Approximate values from a learned model for known or invented materials:

When Y11TiCo7B16 in No. 5 is calculated with ML-r2SCAN meta-GGA, the bulk modulus K is 120 GPa.
When KGeSb in No. 166 is calculated with ML-r²SCAN+rVV10, the electron effective mass m* is 0.243 m_0.